Surrogate-model predictions

litharge-type SnO, Be on Sn's site next to K on Sn's site by estimated HSE06 => binding energy evaluated at the conduction band's bottom 0.5 eV
rhombohedral LaAlO3 (R-3c), Sc on La's site next to W on Al's site by estimated HSE06 => binding energy (positive if they attract) (between neutral defects) 0.18 eV
ZnO (P63mc), As(i), q = +5, wurtzite by estimated HSE06 => migration barrier 1.98 eV
α-Al2O3 (R-3c), nearest-neighbor pair of a Zr_Al substitution and tungsten replacing an aluminum atom by estimated HSE06 => binding energy (positive if they attract) (between neutral defects) 1.27 eV
cubic Y2O3, Li atom at an interstitial site beside substitutional Cl on the O sublattice by ML-HSE06 (remark: shallow levels aren't counted) => 0/-1 charge-state transition energy above the VBM 5.64 eV
wurtzite GaN, substitutional Ta on the Ga sublattice beside As in place of one N atom by ML-HSE06 (remark: shallow levels aren't counted) => +1/0 level below the conduction band minimum 0.38 eV
anatase TiO2 (I41/amd), nearest-neighbor pair of a missing Ti atom and I in place of one O atom by ML-HSE06 => complex binding energy for total charge +3 3.09 eV
diamond, Pd on C's site next to Pt on C's site by ML-predicted HSE06 => binding energy with pair and constituents neutral 3.89 eV